Neural-network predictions for materials that may not exist (not first-principles results)

Calculations on Ca$_2$Al$_3$P$_3$O$_{13}$ (space group Pnma) with ML-r²SCAN, quasi-harmonic to first order yield a mean linear thermal expansion at 300 K by r2SCAN of 7 10⁻⁶/K.

With ML-r²SCAN with hybrid band edges, we obtain for a-Ta$_{0.9}$Pr$_{0.1}$O$_{2.4}$ deposited on gallium nitride (remark: a learned potential made the glass; this method failed a lab check; 4f levels left out) an electron barrier of 1.4 eV.

With ML-r2SCAN, we obtain for a Hf$_3$Rh$_5$/aluminum antimonide (001) stack an interface energy of 0.6 J/m².

Calculations on Fm-3m Au(110) on Pnma SrV2O6(100) with ML-r²SCAN+rVV10 with HSE06 band edges (remark: this method failed a lab check) yield an electron barrier of 0.5 eV.

With ML-r²SCAN+rVV10 with HSE06 band edges, we obtain for Pm-3m KMnF3(110) on P-3m1 CaMg2Sb2(0001) a valence offset (film less substrate) of -3.2 eV.

Calculations on CsAuCl$_3$(001) [I4/mmm] on top of RbHoS$_2$(11$\bar{2}$0) [R$\bar{3}$m] with ML-r²SCAN+rVV10 with HSE06 band edges (remark: 4f levels left out) yield a valence offset (film less substrate) of -0.2 eV.

Calculations on W$_7$Si$_3$ (space group R$\bar{3}$m) with ML-r2SCAN yield a shear modulus of 141 GPa.

With ML-HSE06+SOC, we obtain for GaSb$_{0.625}$As$_{0.375}$/In$_{0.6875}$Al$_{0.3125}$As$_{0.6875}$Sb$_{0.3125}$ (substrate: GaSb(001)) (remark: this method failed a lab check) a hole barrier from the first layer into the second of 0.4 eV.

Calculations on Ga$_{0.4375}$In$_{0.5625}$As/In$_{0.1875}$Al$_{0.0625}$Ga$_{0.75}$As$_{0.375}$Sb$_{0.625}$ (substrate: GaAs(110)) with ML-HSE06+SOC (remark: this method failed a lab check) yield an electron barrier from the first layer into the second of 0.3 eV.

Calculations on the (001) surface of Ca2GeO4 (space group I4/mmm) with ML-r2SCAN yield a surface energy of 1.0 J/m2.

With ML-r2SCAN, we obtain for Rb(H3AsO4)(H2AsO4) (space group Pc) a hole mass of 22 m_e.

With ML-r2SCAN, we obtain for a neutral sulfur vacancy defect (VS) in CuGa$_2$S$_4$ (space group P$\bar{4}$2m) (sulfur chemical potential at its upper limit) a formation energy of 1.2 eV.

With ML-r²SCAN+rVV10, we obtain for the La$_2$CuScS$_5$ (100) surface (space group Cmc2$_1$) an ionization potential of 5.0 eV.

With ML-r2SCAN, we obtain for a largely disordered PtHf gate on a-ZrO$_2$ (remark: a learned potential made the glass) a unrelaxed work of separation of 4.4 J/m².

Calculations on a platinum ditelluride (0001) [P$\bar{3}$m1] contact on zinc silicon arsenide (110) [I$\bar{4}$2d] with ML-r²SCAN+rVV10 with HSE06 band edges (remark: this method failed a lab check) yield an electron barrier of 1.1 eV.

With ML-r2SCAN, we obtain for crystalline Ta3Pt on amorphous HfSiO4 with 2 O/nm² between them (remark: a learned potential made the glass; this method failed a lab check) an effective work function of 4.3 eV.